These calculated values have been blurred a little, so none is exact

m-HfO2, nitrogen on the oxygen site complexed with a lithium interstitial defect; approximate HSE06 hybrid DFT (remark: N_O–Li_i(+6) may not be converged; N_O(+5) may not be converged); binding energy (positive if they attract) (N_O(+5) + Li_i(+1) → N_O–Li_i(+6)): -0.23 eV